# Learned estimates of DFT results for possibly hypothetical materials

Crystal & Space group & Method & Valence spin splitting coefficient α [eV Å] \\
\hline
C16H15BrN2OS2 & P-1 & ML-r2SCAN with spin–orbit coupling & 0.0000 \\
TiAl2BaO6 & C2/c & ML-r2SCAN with spin–orbit coupling & 0.0000 \\
CuCs5P2 & Pnma & ML-r2SCAN with spin–orbit coupling & 0.0000 \\
Ca2LiGe3Br11 & Cm & ML-r2SCAN with spin–orbit coupling & 0.1925 \\
C28H30I4O2S2 & P-1 & ML-r2SCAN with spin–orbit coupling & 0.0000 \\
LaHTe & P6_3/mmc & ML-r2SCAN with spin–orbit coupling & 0.0000 \\
Si7H12AgBrN2O7S & P-1 & ML-r2SCAN with spin–orbit coupling & 0.0000 \\
BaSr2C2O6F2 & Cmcm & ML-r2SCAN with spin–orbit coupling & 0.0000 \\